alpha-Rb₂C₂O₄ by ML-r2SCAN meta-GGA -> transverse contraction ratio 0.308
BeZrN₂ (P6̄) by ML-r2SCAN meta-GGA -> transverse contraction ratio 0.304
Cs₆Hf₂O₇ (P2₁/c) by ML-r2SCAN meta-GGA -> transverse contraction ratio 0.323
Sc₂AlTiN₄ (C222₁) by ML-r2SCAN meta-GGA -> transverse contraction ratio 0.195
Y₆NTe₂ (C2/m) by ML-r2SCAN+rVV10 -> transverse contraction ratio 0.258
WTeO₆ (Imma) by ML-r2SCAN meta-GGA -> transverse contraction ratio 0.171
Ca₂(BF₄)F₃ (Pnma) by ML-r2SCAN+rVV10 -> transverse contraction ratio 0.337
C₁₂H₈N₄S (C2/c) by ML-r2SCAN meta-GGA -> transverse contraction ratio 0.328
Sr2ScZrO6 (P21/c) by ML-r2SCAN meta-GGA -> transverse contraction ratio 0.297
AlZr4N3 (P63/mmc) by ML-r2SCAN meta-GGA -> transverse contraction ratio 0.228
In₄CuGe₄Pt₂Rh (P4/mmm) by ML-r2SCAN meta-GGA -> transverse contraction ratio 0.375
ScZr₂NiAu₂Al₃ (Amm2) by ML-r2SCAN meta-GGA -> transverse contraction ratio 0.305
La₉Tb₆Y₁₀Sb₁₅ (P6₃/mcm) by ML-r2SCAN+rVV10 -> transverse contraction ratio 0.255
CaPdPt2O6 (Cmmm) by ML-r2SCAN meta-GGA -> transverse contraction ratio 0.351
C₆H₈Cl₂CuN₄ (P1̄) by ML-r2SCAN+rVV10 -> transverse contraction ratio 0.300
Y₃CS₂ (P3̄m1) by ML-r2SCAN meta-GGA -> transverse contraction ratio 0.217
Sc₂Mg₂Ge₂C (I4/mmm) by ML-r2SCAN meta-GGA -> transverse contraction ratio 0.222
AlWB₂ (Pmc2₁) by ML-r2SCAN meta-GGA -> transverse contraction ratio 0.230
Ta₂NbRu (P4/mmm) by ML-r2SCAN meta-GGA -> transverse contraction ratio 0.315
Zr₄OsMg (P4/mmm) by ML-r2SCAN meta-GGA -> transverse contraction ratio 0.299
La₃Mn₄Ga₂ (P222₁) by ML-r2SCAN meta-GGA -> transverse contraction ratio 0.247
Ti₂NbV₂AgSn₂ (P4/mmm) by ML-r2SCAN meta-GGA -> transverse contraction ratio 0.327
Ca₈In₂Bi (C2/m) by ML-r2SCAN meta-GGA -> transverse contraction ratio 0.254
BaRhIn (C2/m) by ML-r2SCAN meta-GGA -> transverse contraction ratio 0.294